amorphous Ta21H42N24B13 at 2.465 g/cm³ by ML-r²SCAN+rVV10 (remark: a learned potential made the glass) => E 241 GPa
LaInO3/KTa0.75Nb0.25O3 on PrScO3(001) by an ML model of a dielectric-dependent hybrid+SOC (remark: this method failed a lab check) => Ec(KTa₀.₇₅Nb₀.₂₅O₃) - Ec(LaInO₃) -1.67 eV
YHf₅Cr₃MoC₆N in Pm, (0 0 1)-oriented surface by ML-RPBE => E_ads(Cl) from RPBE -2.28 eV
rhombohedral GeSb₂Te₄ (0001)/rhombohedral Ga₂O₃ (0001) heterointerface by ML-r²SCAN+rVV10 with HSE06 band edges => Ev(GeSb₂Te₄) - Ev(Ga₂O₃) 2.32 eV
tetragonal Y₂Ge₂O₇ (001)/cubic Ge (110) heterointerface, fit 2 by ML-r²SCAN+rVV10 with HSE06 band edges => Ev(Y₂Ge₂O₇) - Ev(Ge) -4.30 eV
a-Al-Zr-Ba-O (cation ratio Al:Zr:Ba = 39:31:30) by ML-DFT-r2SCAN (remark: a learned potential made the glass) => static dielectric constant ε0 13.8
a-Zn-Al-Si-O (cation ratio Zn:Al:Si = 60:33:7) by ML-DFT-r2SCAN (remark: a learned potential made the glass) => static dielectric constant ε0 10.2
AgAlO₂ in R-3m by ML-DFT-r2SCAN => average linear thermal expansion coefficient at 300 K 7.3 ×10⁻⁶ K⁻¹
SrSn0.5Ti0.5O3/LaAl0.75Y0.25O3 on BiAl0.25Sc0.75O3(001) by an ML model of a dielectric-dependent hybrid+SOC (remark: this method failed a lab check) => Ec(LaAl₀.₇₅Y₀.₂₅O₃) - Ec(SrSn₀.₅Ti₀.₅O₃) 1.22 eV
Hg₂GeSe₄ in Pc by ML-r²SCAN+rVV10 (remark: without LO-TO splitting) => highest Γ-point phonon frequency 287 cm-1
Mg₃Be₂S₅ in P6₃mc, lithium atom occupying a magnesium lattice site (Li_Mg) by ML-r²SCAN+rVV10 with HSE06 band edges (remark: further charges may be stable) => (0/-1) defect level above the top of the valence band 0.94 eV
ScZr₃P₄ in P2/c by ML-DFT-r2SCAN => bulk modulus B 129 GPa